These calculated values have been blurred a little, so none is exact

germanium (Ge), substitutional C dopant adjacent to a substitutional B dopant (C$_{\mathrm{Ge}}$–B$_{\mathrm{Ge}}$); approximate HSE; pairing energy (energy released on pairing) for B$_{\mathrm{Ge}}^{-1}$ + C$_{\mathrm{Ge}}^{0}$ -> (B$_{\mathrm{Ge}}$–C$_{\mathrm{Ge}}$)$^{-1}$ -0.19 eV
cubic yttrium(III) oxide (Ia$\bar{3}$, no. 206), H at an interstitial site adjacent to Y-site Hf (H$_{\mathrm{i}}$–Hf$_{\mathrm{Y}}$); approximate HSE; pairing energy (energy released on pairing) for Hf$_{\mathrm{Y}}^{0}$ + H$_{\mathrm{i}}^{-1}$ -> (Hf$_{\mathrm{Y}}$–H$_{\mathrm{i}}$)$^{-1}$ 0.29 eV
elemental silicon (Si), H at an interstitial site adjacent to a substitutional Al dopant (H$_{\mathrm{i}}$–Al$_{\mathrm{Si}}$); approximate HSE; pairing energy (energy released on pairing) for neutral pair from neutral constituents 1.75 eV
m-hafnium dioxide, Hf-site Mg adjacent to O-site F (Mg$_{\mathrm{Hf}}$–F$_{\mathrm{O}}$); approximate HSE (remark: the host may rearrange around F_O–Mg_Hf(+1)); pairing energy (energy released on pairing) for F$_{\mathrm{O}}^{+1}$ + Mg$_{\mathrm{Hf}}^{0}$ -> (F$_{\mathrm{O}}$–Mg$_{\mathrm{Hf}}$)$^{+1}$ 0.92 eV
beta-trisilicon tetranitride, Si-site Ge adjacent to Si-site C (Ge$_{\mathrm{Si}}$–C$_{\mathrm{Si}}$); approximate HSE; pairing energy (energy released on pairing) for neutral pair from neutral constituents 0.26 eV
ordered Hf$_{0.5}$Zr$_{0.5}$O$_{2}$ (Pc, no. 7), Hf-site Mg adjacent to O-site C (Mg$_{\mathrm{Hf}}$–C$_{\mathrm{O}}$), ordered mixed crystal; approximate HSE; (−2/−1) thermodynamic transition level below the conduction band edge 2 eV
c-indium sesquioxide, In-site Zr adjacent to O-site F (Zr$_{\mathrm{In}}$–F$_{\mathrm{O}}$); approximate HSE; pairing energy (energy released on pairing) for F$_{\mathrm{O}}^{+1}$ + Zr$_{\mathrm{In}}^{+1}$ -> (F$_{\mathrm{O}}$–Zr$_{\mathrm{In}}$)$^{+2}$ -0.86 eV
zinc-blende GaP (F-43m), Te on P's site next to a vacancy of P; approximate HSE (remark: Te_P–v_P can rearrange into a lower defect; v_P can rearrange into a lower defect); pairing energy (energy released on pairing) for neutral pair from neutral constituents 2.6 eV
gallium(III) nitride (GaN), native Ga interstitial adjacent to N-site As (Ga$_{\mathrm{i}}$–As$_{\mathrm{N}}$); approximate HSE; (+1/+3) thermodynamic transition level above the valence band edge 1.87 eV
BN (F-43m), Pd migration by the interstitial mechanism, zinc-blende, charge +2, unpaired electrons: 2; approximate r²SCAN (remark: If the spin changes on the way, to 0 unpaired electrons, the barrier in r2SCAN could be as low as 2.29 eV; In HSE06 the form with 0 unpaired electrons is 0.10 eV lower, and its own barrier is 2.36 eV); energy barrier for three-dimensional migration 2.42 eV
quartz (silicon dioxide) (P3$_{2}$21, no. 154), H at an interstitial site adjacent to H at an interstitial site (H$_{\mathrm{i}}$–H$_{\mathrm{i}}$); approximate HSE; pairing energy (energy released on pairing) for neutral pair from neutral constituents 5.02 eV
ruthenium metal (Ru), diffusion of the Pd$_{\mathrm{Ru}}$-V$_{\mathrm{Ru}}$ complex; approximate r²SCAN; energy barrier for three-dimensional migration 2.58 eV